Estimated by a model fitted to DFT

We ran ML-predicted r²SCAN+rVV10 on P63/mmc Mg(0001) on P6/mmm SrPd5(0001) and found that its work of separation is 3.9 J/m².